Surrogate-model predictions

- Pm-3m PdCu3(111) on Pbcn V2C(010): surrogate r2SCAN+rVV10 work of separation 3.8 J/m²
- orthorhombic CaAg(111)/cubic LaPb3(110) stack: surrogate r2SCAN+rVV10 work of separation 1.33 J/m²
- I4/m Zr5Te4(100) on I4/mmm WSi2(110): surrogate r2SCAN+rVV10 work of separation 1.23 J/m²
- cubic ZnSe(110)/monoclinic V2Se9(110) stack: surrogate r2SCAN+rVV10 work of separation 0.3 J/m²